Surrogate-model predictions (not simulated directly):

According to ML-r²SCAN, (B₂O₃)₀.₆₆(Nb₂O₅)₀.₃₄ glass (remark: a learned potential made the glass) has a static dielectric constant of 9.